Crystal & Space group & Functional & Result \\
\hline
Ca4S5Sn & I4/mmm, tetragonal & ML-r2SCAN shifted to the HSE06 gap & refractive index at 589 nm (across c) 2.93 \\
La2O2S3Sn (001) surface & Pnma, orthorhombic & ML-DFT-r2SCAN & predicted gap at face 2.21 eV \\